Machine-learning estimates, not calculations

compound; symmetry; system; method; remark; transition level below conduction band (0/-1) [eV]
monoclinic HfO2; #14; Lu_Hf–v_Hf center; ML-predicted HSE06; shallow levels aren't counted; 4.59